Surrogate-model predictions for real and hypothetical materials (not calculations).

Formula  Symmetry  Theory  Intrinsic resistivity at 300 K [μΩ·cm]
cubic In7Si  #200  ML-r2SCAN meta-GGA  25.9
cubic Ni2MgSb  #225  ML-r2SCAN meta-GGA  20.5